- orthorhombic HgO3Zn2 [Cmc2_1]: ML-HSE06 estimated band gap 1.09 eV
- monoclinic K2Se4TlU [P2/m]: ML-HSE06 estimated band gap 1.06 eV
- monoclinic AsCuGaP3Si2 [Pc]: ML-HSE06 estimated band gap 1.49 eV
- orthorhombic GeO2Pb [Pmc2_1]: ML-DD-r2SCANH with spin-orbit coupling estimated band gap 2.26 eV
- CsBrF4 [Immm]: ML-HSE06 estimated band gap 5.17 eV
- AcLaTh2P2O4 [P21]: ML-HSE06 estimated band gap 1.64 eV
- triclinic C30H22Br2AgN2O12 [P-1]: ML-HSE06 estimated band gap 2.36 eV
- orthorhombic GdS3Y [Pnma]: ML-DD-r2SCANH with spin-orbit coupling estimated band gap 2.52 eV
- tetragonal CuSn3 [I-42d]: ML-HSE06 estimated band gap 0.00 eV
- tetragonal Ag2AsCuS4 [I-42m]: ML-HSE06 with spin-orbit coupling estimated band gap 1.03 eV
- orthorhombic ordered In0.25Al0.75Sb [Pmn2_1]: ML-HSE06 estimated band gap 1.46 eV
- Sr2IrC [Immm]: ML-HSE06 estimated band gap 0.00 eV